Estimated by a model fitted to DFT

| Compound | Functional | Remark | Work of separation [J/m²] |
|---|---|---|---|
| Ti(0001) deposited on VSi2(11−21) | ML-estimated r²SCAN+rVV10 | this method has passed no lab check, and failed one on pairs that react | 4.5 |
| I-42d CuBS2(103) on R-3m KPrS2(0001) | ML-estimated r²SCAN+rVV10 | - | 0.5 |
| hexagonal NbSe2(0001) on trigonal Ti3O(10-10) | ML-estimated r²SCAN+rVV10 | - | 2.4 |
| orthorhombic PtF4(110) on hexagonal Al5C3N(0001) | ML-estimated r²SCAN+rVV10 | - | 1.7 |
| Rh(111) on MoO2(100) (tugarinovite structure) | ML-estimated r²SCAN+rVV10 | this method has passed no lab check, and failed one on pairs that react | 2.1 |
| P42/mnm CoGa3(001) on Fm-3m ThSe(100) | ML-estimated r²SCAN+rVV10 | - | 2.2 |
| orthorhombic PtO2(100) on cubic NaI(100) | ML-estimated r²SCAN+rVV10 | - | 0.9 |
| cubic Nb(110) on rhombohedral SbI3(0001) | ML-estimated r²SCAN+rVV10 | this method failed a lab check: work of separation | 1.8 |
| cubic LiGa(111) on orthorhombic MgGeN2(010) | ML-estimated r²SCAN+rVV10 | this method failed a lab check: work of separation | 1.4 |
| hexagonal PbI2(0001) on cubic Mg2Sn(111) | ML-estimated r²SCAN+rVV10 | - | 0.4 |
| cubic Al(110) on cubic OsSi(100) | ML-estimated r²SCAN+rVV10 | this method failed a lab check: work of separation | 3.5 |
| cubic VN(100) on rhombohedral PtCoO2(01-12) | ML-estimated r²SCAN+rVV10 | - | 1.7 |
| cubic LiTl(110) on tetragonal CuAl2(110) | ML-estimated r²SCAN+rVV10 | - | 1.4 |
| tetragonal Co2B(211) on rhombohedral AgScO2(01-12) | ML-estimated r²SCAN+rVV10 | this method failed a lab check: work of separation | 1.8 |
| tetragonal Sn(110) on cubic LaPb3(110) | ML-estimated r²SCAN+rVV10 | - | 1.3 |
| hexagonal Hf5Si3(0001) on rhombohedral CrGeTe3(0001) | ML-estimated r²SCAN+rVV10 | this method failed a lab check: work of separation | 1.7 |
| Fd-3m SrPd2(100) on Fm-3m CaO(100) | ML-estimated r²SCAN+rVV10 | this method failed a lab check: work of separation | 0.9 |
| cubic DyH2(110) on hexagonal YSi2(11-20) | ML-estimated r²SCAN+rVV10 | - | 1.2 |
| Pbam Bi2Al4O9(010) on P-3m1 Sm2O2Se(01-11) | ML-estimated r²SCAN+rVV10 | - | 0.4 |
| hexagonal BaNiO3(10-10) on rhombohedral ZnPdF6(0001) | ML-estimated r²SCAN+rVV10 | - | 1.1 |
| monoclinic HfSe3(10-1) on cubic HfO2(110) | ML-estimated r²SCAN+rVV10 | - | 0.9 |
| Cmcm ZrSi(001) on Fddd Ag2SeO4(001) | ML-estimated r²SCAN+rVV10 | this method failed a lab check: work of separation | 3.7 |
| Fm-3m NaF(100) on P63mc MgTe(10-10) | ML-estimated r²SCAN+rVV10 | - | 0.5 |
| tetragonal TiH2(101) on tetragonal GeO2(101) | ML-estimated r²SCAN+rVV10 | this method failed a lab check: work of separation | 2.5 |
| tetragonal CuAu(110) on cubic NaBr(110) | ML-estimated r²SCAN+rVV10 | this method failed a lab check: work of separation | 0.6 |
| Al3Sc(111) deposited on SrO(001) | ML-estimated r²SCAN+rVV10 | this method failed a lab check: a work of adhesion's change between two substrates | 0.8 |
| tetragonal Cu2ZnSnS4(001) on hexagonal GaN(11-20) | ML-estimated r²SCAN+rVV10 | - | 1.5 |
| Pnnm In4Te3(010) on F-43m AlSb(110) | ML-estimated r²SCAN+rVV10 | - | 0.6 |
| hexagonal LaGa2(0001) on cubic CuAu3(111) | ML-estimated r²SCAN+rVV10 | - | 2.7 |
| cubic VRh3(111) on hexagonal WS2(0001) | ML-estimated r²SCAN+rVV10 | this method failed a lab check: work of separation | 1.6 |
| Au(001) deposited on Pd2Si(10−11) | ML-estimated r²SCAN+rVV10 | this method has passed no lab check, and failed one on pairs that react | 2.5 |
| Y(0001) on YTaO4(−111) (M′-fergusonite structure) | ML-estimated r²SCAN+rVV10 | this method failed a lab check: a work of adhesion's change between two substrates | 1.9 |